film of Y5Si3 on SiGe (001) by ML-r²SCAN with HSE06 band edges (remark: this method failed a lab check) -> electron barrier 0.33 eV
non-crystalline (B2O3)0.361(BaO)0.639 by ML-r²SCAN+rVV10 (remark: a learned potential made the glass) -> density 4.31 g/cm³